La4IBr3O4 (#129)
functional: ML-r2SCAN
r2SCAN-calculated ε_inf: 4.38

C12H22Co5O14 (#2)
functional: ML-r2SCAN
electronic contribution to the dielectric constant: 2.88

CaMg6VO8 (#123)
functional: ML-r2SCAN and HSE06
electronic contribution to the dielectric constant: 3.30

K2ZnZrSeS3 (#8)
functional: ML-HSE06
electronic contribution to the dielectric constant: 5.27